# Learned estimates of DFT results

MgCdSeO(11-20) surface in P3m1
functional: ML-r²SCAN
ionization potential: 5.72 eV